# Approximate values from a learned model for materials that may not exist (not calculations)

According to ML-r²SCAN, Cd-doped Au at 450 K has a grain-boundary segregation free energy ΔG_seg of -0.2 eV. According to ML-r²SCAN, Re-doped Cu at 900 K has a grain-boundary segregation free energy ΔG_seg of -0.3 eV. At the ML-r²SCAN level, N in Pd at 400 K shows a grain-boundary segregation free energy ΔG_seg of -0.4 eV. At the ML-r²SCAN level, the Tc impurity in HCP Co at T = 800 K shows a grain-boundary segregation free energy ΔG_seg of -0.2 eV. According to ML-r²SCAN, H in Pd at 650 K has a grain-boundary segregation free energy ΔG_seg of -0.1 eV. According to ML-r²SCAN, Hf-doped Ru at 600 K has a grain-boundary segregation free energy ΔG_seg of -0.5 eV. At the ML-r²SCAN level, V-doped Co at 450 K shows a grain-boundary segregation free energy ΔG_seg of -0.2 eV. At the ML-r²SCAN level, F-doped Pt at 900 K shows a grain-boundary segregation free energy ΔG_seg of -0.6 eV. According to ML-r²SCAN, C-doped Ir at 800 K has a grain-boundary segregation free energy ΔG_seg of -1.2 eV. According to ML-r²SCAN, the Te impurity in HCP Co at T = 600 K has a grain-boundary segregation free energy ΔG_seg of -0.8 eV. According to ML-r²SCAN, Be-doped Ni at 550 K has a grain-boundary segregation free energy ΔG_seg of -0.4 eV. According to ML-r²SCAN, O-doped Ru at 600 K has a grain-boundary segregation free energy ΔG_seg of -1.5 eV. At the ML-r²SCAN level, C-doped Co at 550 K shows a grain-boundary segregation free energy ΔG_seg of -0.7 eV. At the ML-r²SCAN level, V in Pt at 750 K shows a grain-boundary segregation free energy ΔG_seg of 0.0 eV. At the ML-r²SCAN level, Cl-doped Al at 850 K shows a grain-boundary segregation free energy ΔG_seg of -1.4 eV. According to ML-r²SCAN, Y-doped Al at 450 K has a grain-boundary segregation free energy ΔG_seg of -0.9 eV.